# ML estimates for materials that may not exist

According to ML-r²SCAN, orthorhombic La₈Zn₃HgO₁₆ in Cmce has an incompressibility of 126 GPa.